Machine-learning estimates, not calculations

Within ML-estimated HSE06, the Liᵢ-Liᵢ associate in germanium-I is found to have an Eb for neutral pair from neutral constituents (energy cost of separating the pair) of 0 eV. The Sc_Ga-La_Ga associate in wurtzite gallium(III) nitride (P6₃mc) was studied in estimated HSE06, where its Eb for Fermi energy at mid-gap (energy cost of separating the pair) equals 0.03 eV. Ge on In's site next to interstitial Na in bixbyite In2O3 (Ia-3) was studied in ML-estimated HSE06, where its Eb for Ge_In⁺ + Naᵢ⁺ ⇌ (Ge_In–Naᵢ)²⁺ (energy cost of separating the pair) equals -0.17 eV. The Crᵢ-S_O associate in monoclinic hafnium dioxide (P2₁/c) was studied in ML-predicted HSE06, where its Eb for S_O⁰ + Crᵢ⁺ ⇌ (S_O–Crᵢ)⁺ (energy cost of separating the pair) equals 0.48 eV. The Nᵢ-Fe_Ga associate in β-gallia (C2/m) was studied in surrogate HSE06, where its Eb for Fe_Ga⁰ + Nᵢ²⁺ ⇌ (Fe_Ga–Nᵢ)²⁺ (energy cost of separating the pair) equals 0.03 eV. Within surrogate HSE06, the Clᵢ-B_C associate in 4H-carborundum is found to have an Eb for B_C⁻ + Clᵢ⁺ ⇌ (B_C–Clᵢ)⁰ (energy cost of separating the pair) of 1.45 eV. The Fᵢ-H_Si associate in diamond cubic elemental silicon (Fd3̄m) was studied in ML-estimated HSE06, where its Eb for H_Si⁻ + Fᵢ⁺ ⇌ (H_Si–Fᵢ)⁰ (energy cost of separating the pair) equals 1.42 eV. Within ML-HSE06, the P_Al-Be_Al associate in alpha-aluminium oxide is found to have an Eb for Be_Al⁰ + P_Al²⁺ ⇌ (Be_Al–P_Al)²⁺ (energy cost of separating the pair) of 0.5 eV. Within ML-estimated HSE06, the Nᵢ-Zr_Si associate in quartz (silicon dioxide) (P3₂21) is found to have an Eb for neutral pair from neutral constituents (energy cost of separating the pair) of 0.42 eV. The Si_Se-O_Se associate in cubic zinc(II) selenide was studied in ML-predicted HSE06, where its Eb for Fermi energy at the valence band edge (energy cost of separating the pair) equals 0.45 eV. Hf on Si's site next to interstitial K in beta-Si3N4 (P63/m) was studied in ML-estimated HSE06, where its Eb for Hf_Si⁰ + Kᵢ⁻ ⇌ (Hf_Si–Kᵢ)⁻ (energy cost of separating the pair) equals 1.7 eV. Within ML-HSE06, the La_Si-Hf_Si associate in disilicon dinitride oxide (Si₂N₂O) (Cmc2₁) is found to have an Eb for Hf_Si⁻ + La_Si⁻ ⇌ (Hf_Si–La_Si)²⁻ (energy cost of separating the pair) of -0.18 eV. Within estimated HSE06, the Nᵢ-Nb_Al associate in wurtzite aluminium nitride (P6₃mc) is found to have an Eb for Nb_Al⁻ + Nᵢ⁻ ⇌ (Nb_Al–Nᵢ)²⁻ (energy cost of separating the pair) of 2.34 eV. The Sr_Ga-Se_As associate in zinc-blende gallium(III) arsenide was studied in ML-predicted HSE06, where its Eb for Se_As⁺ + Sr_Ga⁻ ⇌ (Se_As–Sr_Ga)⁰ (energy cost of separating the pair) equals 0.69 eV. Within ML-HSE06, the Fᵢ-Y_Hf associate in hafnium zirconate (HfZrO₄) (Pc) (chemically ordered alloy) is found to have an Eb for Y_Hf⁻ + Fᵢ⁻ ⇌ (Y_Hf–Fᵢ)²⁻ (energy cost of separating the pair) of 0.22 eV. The Ta_Zn-Nb_Zn associate in B4 zinc(II) oxide was studied in surrogate HSE06, where its Eb for Nb_Zn⁺ + Ta_Zn⁺ ⇌ (Nb_Zn–Ta_Zn)²⁺ (energy cost of separating the pair) equals -0.24 eV. The Sr_Sn-Sc_Sn associate in α-stannous oxide (P4/nmm) was studied in surrogate HSE06, where its Eb for Sc_Sn⁺ + Sr_Sn⁰ ⇌ (Sc_Sn–Sr_Sn)⁺ (energy cost of separating the pair) equals 0.09 eV. The Naᵢ-Hᵢ associate in rutile titania was studied in ML-estimated HSE06, where its Eb for Hᵢ⁰ + Naᵢ⁺ ⇌ (Hᵢ–Naᵢ)⁺ (energy cost of separating the pair) equals -0.03 eV. Ti on In's site next to interstitial In in InGaZnO4 (P2/m) (an ordered alloy) was studied in ML-HSE06, where its Eb for Ti_In⁺ + Inᵢ³⁺ ⇌ (Ti_In–Inᵢ)⁴⁺ (energy cost of separating the pair) equals -0.62 eV. Within ML-predicted HSE06, the Si_C-N_C associate in carbon (C) (Fd3̄m) is found to have an Eb for N_C⁰ + Si_C⁰ ⇌ (N_C–Si_C)⁰ (energy cost of separating the pair) of 1 eV. Within surrogate HSE06, the Hᵢ-P_Ga associate in zinc-blende gallium(III) antimonide (F4̄3m) is found to have an Eb for P_Ga⁰ + Hᵢ⁻ ⇌ (P_Ga–Hᵢ)⁻ (energy cost of separating the pair) of 0.85 eV.